Estimated by a model fitted to DFT

Calculations on perovskite Ti3AlC(111)/tetragonal Hf3Si2(111) with ML-predicted r2SCAN+rVV10 yield a work of separation of 4.3 J/m².
Calculations on Chevrel-phase Mo3Te4(01-12)/cubic LaPb3(100) with ML-predicted r2SCAN+rVV10 yield a work of separation of 1 J/m².
With ML-predicted r2SCAN+rVV10, we obtain for cubic LaTe(100)/cubic HfN(100) a work of separation of 1 J/m².
Calculations on Im-3m Nb(110) on P63/mmc Zr3Al3C5(0001) with ML-predicted r2SCAN+rVV10 yield a work of separation of 3 J/m².
With ML-predicted r2SCAN+rVV10, we obtain for cubic TiC(100)/cubic NiAl(110) a work of separation of 2.5 J/m².
Calculations on orthorhombic PbZrO3(001)/hexagonal InGaO3(11-20) with ML-predicted r2SCAN+rVV10 yield a work of separation of 2.1 J/m².
Calculations on orthorhombic VB(010)/cubic CaTe(100) with ML-predicted r2SCAN+rVV10 (remark: this method failed a lab check: work of separation) yield a work of separation of 1.4 J/m².
Calculations on the interface between Au(111) and ScB2(10−11) with ML-predicted r2SCAN+rVV10 (remark: this method has passed no lab check, and failed one on pairs that react) yield a work of separation of 2.7 J/m².
With ML-predicted r2SCAN+rVV10, we obtain for Cmcm Zr3AlN(001) on P6/mmm NbB2(10-11) a work of separation of 3.3 J/m².
Calculations on cubic Ca(111)/α-Ti2Se(100) with ML-predicted r2SCAN+rVV10 yield a work of separation of 1.7 J/m².
With ML-predicted r2SCAN+rVV10, we obtain for cubic MgAu(110)/tetragonal Si3Ge(110) [diamond structure (100)] (remark: this method failed a lab check: work of separation) a work of separation of 1.7 J/m².
With ML-predicted r2SCAN+rVV10, we obtain for SiC(110) [F-43m]/chalcopyrite AgGaTe2(101) a work of separation of 1 J/m².
With ML-predicted r2SCAN+rVV10, we obtain for cubic Ir(111)/bcc Ra(110) a work of separation of 2.7 J/m².
With ML-predicted r2SCAN+rVV10, we obtain for fcc Co(111)/fcc Pd(100) a work of separation of 3.8 J/m².
With ML-predicted r2SCAN+rVV10, we obtain for Zn(0001) on MoB2(10−14) (rhombohedral MoB2 structure) (remark: this method has passed no lab check, and failed one on pairs that react) a work of separation of 2.1 J/m².
Calculations on I4/mmm Ba2ZrS4(001) on P63mc CuI(11-20) with ML-predicted r2SCAN+rVV10 yield a work of separation of 0.7 J/m².
With ML-predicted r2SCAN+rVV10, we obtain for hexagonal AlN(10-10)/orthorhombic MgSiN2(120) a work of separation of 4.8 J/m².
With ML-predicted r2SCAN+rVV10, we obtain for hexagonal Hf2S(0001)/cubic LiZn(100) a work of separation of 2.5 J/m².
With ML-predicted r2SCAN+rVV10, we obtain for fcc Al(100)/chalcopyrite ZnSnSb2(100) (remark: this method failed a lab check: work of separation) a work of separation of 0.9 J/m².
Calculations on NaTl-type LiGa(110)/rock-salt LiF(100) with ML-predicted r2SCAN+rVV10 (remark: this method failed a lab check: work of separation) yield a work of separation of 0.4 J/m².
Calculations on orthorhombic TiSi(001)/orthorhombic YSi(010) with ML-predicted r2SCAN+rVV10 yield a work of separation of 1.8 J/m².
With ML-predicted r2SCAN+rVV10, we obtain for tetragonal WSi2(001)/rhombohedral AgInO2(01-12) (remark: this method failed a lab check: work of separation) a work of separation of 2.3 J/m².
Calculations on P4/mbm Mo3B2(110) on P-3m1 CaMg2As2(10-11) with ML-predicted r2SCAN+rVV10 (remark: this method failed a lab check: work of separation) yield a work of separation of 1.7 J/m².
Calculations on fcc Pt(111)/fcc Co(100) with ML-predicted r2SCAN+rVV10 yield a work of separation of 5.1 J/m².
Calculations on cubic AuZn(111)/cubic BaF2(111) with ML-predicted r2SCAN+rVV10 (remark: this method failed a lab check: work of separation) yield a work of separation of 0.9 J/m².
Calculations on bcc V(111)/cubic Mo3Ga(100) with ML-predicted r2SCAN+rVV10 yield a work of separation of 5.5 J/m².
Calculations on the interface between Sr(001) and tetragonal zirconia-structured HfO2(101) with ML-predicted r2SCAN+rVV10 (remark: this method failed a lab check: a work of adhesion's change between two substrates) yield a work of separation of 0.9 J/m².
Calculations on Pm-3n Nb3Pt(111) on Pm-3m FeRh(100) with ML-predicted r2SCAN+rVV10 yield a work of separation of 4.3 J/m².
Calculations on tetragonal MoO2(101)/monoclinic AlGa3N4(010) [wurtzite (11-20)] with ML-predicted r2SCAN+rVV10 (remark: this method failed a lab check: work of separation) yield a work of separation of 2.7 J/m².
Calculations on L12 VRh3(100)/cubic SrN2O6(110) with ML-predicted r2SCAN+rVV10 (remark: this method failed a lab check: work of separation) yield a work of separation of 1.6 J/m².
Calculations on tetragonal LaOF(001)/tetragonal HgCdTe2(001) [zincblende (100)] with ML-predicted r2SCAN+rVV10 yield a work of separation of 0.3 J/m².
With ML-predicted r2SCAN+rVV10, we obtain for β-Ta2N(0001)/rhombohedral CaCN2(01-12) (remark: this method failed a lab check: work of separation) a work of separation of 1.4 J/m².